The following values are all machine-learning estimates of the named functional's results, rather than calculations or measurements. Some random noise has been added.

Our surrogate HSE06 estimate of the stepwise interstitial binding energy for the defect in Ge made by adding a single H interstitial to the Mg2V complex (remark: all defects neutral) is 2.00 eV.
Modelling a pair of adjacent defects in Ge comprising Cl at an interstitial site and an extra Au atom between lattice sites (remark: all defects neutral) with surrogate HSE06, one finds that the pair binding energy is 1.2 eV.
The surrogate HSE06 number for the attachment energy (one extra neutral interstitial joining a neutral cluster, positive if bound) of W at an interstitial site trapped by the vacancy-dopant cluster P2V in silicon is about 3.14 eV.
For reference, the surrogate HSE06 binding energy of the added interstitial for the defect in silicon made by adding an extra F atom between lattice sites to a single Be3V defect (remark: all defects neutral) is 3.6 eV.
Note on an interstitial B atom held at a vacancy decorated with two Bi on adjacent substitutional sites in Ge (Fd-3m): capture energy (drop in energy on adding one neutral interstitial to the neutral cluster) with surrogate HSE06 is 3.8 eV.
For a vacancy decorated with two Bi and two C on adjacent substitutional sites in Ge (Fd-3m), surrogate HSE06 gives the cluster binding energy (isolated neutral vacancy and dopants minus the neutral cluster) as about 3.64 eV.
The table lists the surrogate HSE06 defect-pair binding energy for an extra Cr atom between lattice sites and Pd occupying one Ge site side by side in SiGe (F-43m) (remark: all defects neutral) as about 2.2 eV.
Question: For SiGe containing a vacancy left by a missing Si atom and Ta at a site normally held by Ge as nearest neighbours, what is the binding energy (separated minus paired, all defects neutral) in surrogate HSE06? Answer: 2.5 eV.
Result for an extra Al atom between lattice sites adjacent to an interstitial F atom in SiGe (F-43m), surrogate HSE06 level, pairing energy (isolated neutral defects minus neutral pair, positive if bound): 1.7 eV.
